Rough figures, taken from calculations and perturbed at random

| crystal | system | functional | result |
|---|---|---|---|
| monoclinic hafnium(IV) oxide | vacancy–silicon defect pair (Vac_{O}–Si_{Hf}) | approximate hybrid DFT (HSE06) | binding energy (positive if they attract) (Si_Hf(-1) + v_O(0) → Si_Hf–v_O(-1)) 0.64 eV |
| sapphire (aluminum(III) oxide) | germanium–chlorine defect pair (Ge_{Al}–Cl_{O}) | approximate hybrid DFT (HSE06) | binding energy (positive if they attract) (Cl_O(+1) + Ge_Al(-1) → Cl_O–Ge_Al(0)) 0.92 eV |
| hexagonal boron nitride | interstitial vanadium diffusion, +2 charge state, unpaired electrons: 3 | approximate hybrid DFT (HSE06) | migration barrier (within the (0 0 1) plane) 1.22 eV |